# Estimates from a network trained on simulations (not calculations)

| compound | space group | method | remark | result |
|---|---|---|---|---|
| (001) Ca2SiO4 surface | Pnma, orthorhombic | ML-r2SCAN meta-GGA | - | valence band maximum below the vacuum level 5.01 eV |
| amorphous 64.2SiO2·23.5In2O3·12.3SnO2 | - | ML-r²SCAN+rVV10 | a learned potential made the glass | modulus of elasticity in tension 83 GPa |
| BiSnTe | P4/nmm | ML-r²SCAN+rVV10 | - | plasma frequency 5.29 eV |
| Sc2Te3O12 | P2/c, monoclinic | ML-HSE06 hybrid DFT | - | estimated energy gap 3.85 eV |